compound; functional; remark; n-type SBH [eV]
Rh(111)–ML SnS2 interface; ML-r²SCAN+rVV10 with HSE06 band edges; this method failed a lab check; 0.43
As(01-12)–ML Bi2Te3 interface; ML-r²SCAN+rVV10 with HSE06 band edges; this method failed a lab check; -0.53
Bi(01-12)–ML MoTe2 interface; ML-r²SCAN+rVV10 with HSE06 band edges; this method failed a lab check; 0.51
Zn(0001)–ML MoSe2 interface; ML-r²SCAN+rVV10 with HSE06 band edges; this method failed a lab check; 0.57
TiS2–ML MoSe2 interface; ML-r²SCAN+rVV10 with HSE06 band edges; this method failed a lab check; 1.73
Cu(111)–ML ZrS2 interface; ML-r²SCAN+rVV10 with HSE06 band edges; this method failed a lab check; 0.33
Ti(10-11)–ML ZrSe2 interface; ML-r²SCAN+rVV10 with HSE06 band edges; this method failed a lab check; 0.41
Ni(111)–ML Bi2Te3 interface; ML-r²SCAN+rVV10 with HSE06 band edges; this method failed a lab check; -0.73
monolayer SnS on AuAl2(111); ML-r²SCAN+rVV10 with HSE06 band edges; this method failed a lab check; 0.85
Al(100)–ML PtS2 interface; ML-r²SCAN+rVV10 with HSE06 band edges; this method failed a lab check; 1.09
Ta2Se–ML SnS2 interface; ML-r²SCAN+rVV10 with HSE06 band edges; this method failed a lab check; 0.20
monolayer MoSSe (S side down) on ZrSiSe; ML-r²SCAN+rVV10 with HSE06 band edges; this method failed a lab check; 0.64